Calculated results with some random noise added

[approximate HSE06] monoclinic hafnium(IV) oxide, pair made of an Y substitutional on Hf and a H interstitial: transition level above valence band (+1/0) = 0.06 eV
[approximate HSE06] 4H-carborundum (P63mc), pair made of a Be substitutional on Si and a vanadium substitutional on Si: transition level above valence band (0/-1) = 0.39 eV